Surrogate-model predictions

* I4/mcm Pt3Ge(211) on R3m NiS(11-20): ML-predicted r2SCAN+rVV10 work of separation W_sep 1.9 J m⁻²
* Ca2SnO4(010)/AuI(001): ML-predicted r2SCAN+rVV10 work of separation W_sep 0.4 J m⁻²